| crystal | space group | theory | result |
|---|---|---|---|
| HfZn2Ge | P4/mmm | ML-r2SCAN meta-GGA | interband part of Im ε(ω) at a photon energy of 5 eV 11 |
| orthorhombic Ir8CuCo7Zr24 | Pmm2 | ML-r2SCAN meta-GGA | interband part of Im ε(ω) at a photon energy of 3 eV 18 |